Output of a DFT surrogate for possibly hypothetical materials.

We ran ML-r2SCAN+rVV10 on C11H20PaClN2 (C2/c, no. 15) and found that its CBM effective mass is 39 m₀.
When As9F15H2HgV2 (P-1, no. 2) is calculated with ML-r2SCAN+rVV10, the CBM effective mass is 3.3 m₀.
We ran ML-r2SCAN+rVV10 on AgMgSTe2Y (Cmcm, no. 63) and found that its CBM effective mass is 0.59 m₀.
When AsCa2Ni2O14Sb3 (Amm2, no. 38) is calculated with ML-r2SCAN+U, the CBM effective mass is 0.41 m₀.